1L-PdSe2 supported on ZrC(100) by ML-r2SCAN+rVV10 with HSE06 band edges (remark: this method failed a lab check) → electron injection barrier 0.9 eV
1L-MoSi2N4 supported on Ag(110) by ML-r2SCAN+rVV10 with HSE06 band edges (remark: this method failed a lab check) → electron injection barrier 0.0 eV